Approximate values from a learned model for known or invented materials (not first-principles results)

When BaRu$_{2}$O$_{6}$ (space group #55) is calculated with ML-HSE06 hybrid DFT, the estimated band gap is 1.61 eV. When C12H9FOS2 (space group P21) is calculated with ML-HSE06 hybrid DFT, the estimated band gap is 3.32 eV. When Cs$_{2}$Ir$_{2}$Br$_{7}$ (space group #65) is calculated with ML-HSE06 hybrid DFT, the estimated band gap is 0.04 eV. When Mg$_{6}$ZnPd$_{3}$Rh$_{3}$Au (space group #8) is calculated with ML-HSE06 hybrid DFT, the estimated band gap is 0.00 eV. We ran ML-HSE06 hybrid DFT on Sr$_{2}$MgGeSi$_{2}$ (space group #69) and found that its estimated band gap is 0.00 eV. When LiIn2GaF6 (space group Fm-3m) is calculated with ML-HSE06 hybrid DFT, the estimated band gap is 3.90 eV. We ran ML-HSE06 hybrid DFT on Ba$_{3}$Rh$_{2}$Pd$_{2}$As$_{4}$ (space group #164) and found that its estimated band gap is 0.00 eV. When BaCaSiO$_{4}$ (space group #143) is calculated with ML-HSE06 hybrid DFT, the estimated band gap is 6.12 eV. We ran ML-HSE06 hybrid DFT on C$_{9}$H$_{10}$ClFO$_{2}$S (space group #2) and found that its estimated band gap is 4.86 eV. We ran ML-HSE06 hybrid DFT on Cs$_{2}$Ag$_{2}$PdCl$_{6}$ (space group #12) and found that its estimated band gap is 2.79 eV. When SrScF$_{5}$ (space group #19) is calculated with ML-HSE06 hybrid DFT, the estimated band gap is 9.17 eV. When Ba2MgTi3O9 (space group P4/mmm) is calculated with ML-HSE06 hybrid DFT, the estimated band gap is 3.14 eV. We ran ML-HSE06 hybrid DFT on Cs2KBi (space group P63/mmc) and found that its estimated band gap is 0.44 eV. We ran ML-HSE06 hybrid DFT on MgV$_{3}$Zn$_{2}$Cr$_{9}$Se$_{24}$ (space group #160) and found that its estimated band gap is 0.43 eV. We ran ML-DD-RSH-CAM with spin-orbit coupling on NaCuZrSe2S (space group Cmcm) and found that its estimated band gap is 1.21 eV. We ran ML-G0W0 with spin-orbit coupling on HfWCo2Sn2 (space group P-4m2) and found that its estimated band gap is 0.77 eV. We ran ML-HSE06 hybrid DFT on Rb$_{6}$B$_{2}$SbP$_{3}$ (space group #71) and found that its estimated band gap is 1.98 eV. When Cu9NiSnTe9 (space group R-3m) is calculated with ML-HSE06 hybrid DFT, the estimated band gap is 0.00 eV. When K$_{2}$Sb$_{3}$As$_{3}$S$_{8}$O$_{8}$ (space group #2) is calculated with ML-DD-r2SCANH with spin-orbit coupling, the estimated band gap is 3.97 eV. We ran ML-HSE06 hybrid DFT on BiScIn$_{2}$O$_{6}$ (space group #146) and found that its estimated band gap is 3.78 eV. We ran ML-HSE06 hybrid DFT on ZrSbAs (space group #123) and found that its estimated band gap is 0.00 eV. When Mn$_{2}$FeCr$_{3}$O$_{8}$ (space group #166) is calculated with ML-HSE06 hybrid DFT, the estimated band gap is 2.87 eV. When MgGaH$_{5}$ (space group #62) is calculated with ML-HSE06 hybrid DFT, the estimated band gap is 4.87 eV. We ran ML-HSE06 hybrid DFT on SiS$_{2}$F$_{12}$ (space group #148) and found that its estimated band gap is 7.17 eV. When Ca2Ni3RuSb4 (space group P-4m2) is calculated with ML-HSE06 hybrid DFT, the estimated band gap is 0.00 eV. When Mn$_{2}$Tl$_{6}$ZnTe$_{6}$ (space group #198) is calculated with ML-HSE06 hybrid DFT, the estimated band gap is 1.37 eV. We ran ML-HSE06 hybrid DFT on Re$_{3}$As$_{7}$ (space group #229) and found that its estimated band gap is 0.00 eV. We ran ML-HSE06 hybrid DFT on Sr$_{10}$BiNp$_{4}$O$_{20}$ (space group #87) and found that its estimated band gap is 2.52 eV. When Na2Ca3(O2)4 (space group P-1) is calculated with ML-HSE06 hybrid DFT, the estimated band gap is 4.85 eV. When Ba1 Ca2 K1 Rb2 Sb3 (space group Cc, #9) is calculated with ML-HSE06+D3, the estimated band gap is 1.93 eV. When Ba$_{6}$Te$_{4}$SeS (space group #6) is calculated with ML-HSE06 hybrid DFT, the estimated band gap is 2.41 eV. When Ni$_{5}$Ga$_{2}$Te$_{4}$ (space group #164) is calculated with ML-HSE06 hybrid DFT, the estimated band gap is 0.00 eV.